Approximate values from a learned model for real and hypothetical materials:

1. MnB2I2Br6 (C2/m): ML-r2SCAN+U+rVV10 predicted min. direct gap 3.34 eV